## amorphous 66.7Y2O3·33.3SiO2
ML-r²SCAN+rVV10 results
remark: a learned potential made the glass
formation energy: -3.7 eV/atom

## amorphous Al91Ta9 (ρ = 2.224 g/cm³)
ML-r²SCAN+rVV10 results
remark: a learned potential made the glass
formation energy: 0.2 eV/atom

## amorphous Bi40As18Se42
ML-r²SCAN+rVV10 results
remark: a learned potential made the glass
formation energy: -0.2 eV/atom

## amorphous As18Sb27Se41S14
ML-r²SCAN+rVV10 results
remark: a learned potential made the glass
formation energy: -0.1 eV/atom